Surrogate-model predictions

## Cr3C2(100) (Pnma) with an Ag(110) (Fm-3m) overlayer
ML-r2SCAN+rVV10 results
interfacial work of separation: 2.56 J m-2

## SrTiO3(100) (Pm-3m) with a CuBSe2(101) (I-42d) overlayer
ML-r2SCAN+rVV10 results
interfacial work of separation: 0.68 J m-2

## W2C(111) (Pbcn) with a Mo3Ga(100) (Pm-3n) overlayer
ML-r2SCAN+rVV10 results
interfacial work of separation: 5.14 J m-2

## YSi2(001) (I4_1/amd) with a Sb(01-15) (R-3m) overlayer
ML-r2SCAN+rVV10 results
interfacial work of separation: 0.81 J m-2